| compound | theory | remark | per-atom formation energy [eV atom⁻¹] |
|---|---|---|---|
| glassy 67.8ZrO$_{2}$–14.9Al$_{2}$O$_{3}$–17.2HfO$_{2}$ (mol%) | ML-r2SCAN+rVV10 | a learned potential made the glass | -3.6 |
| glassy C$_{69}$H$_{31}$ (1.638 g/cm3) | ML-r2SCAN+rVV10 | a learned potential made the glass | 0.2 |
| amorphous Zn66Ga22In12 oxide | ML-r2SCAN+rVV10 | a learned potential made the glass | -1.7 |
| glassy 90.7SiO$_{2}$–9.3Ga$_{2}$O$_{3}$ (mol%) | ML-r2SCAN+rVV10 | a learned potential made the glass | -2.8 |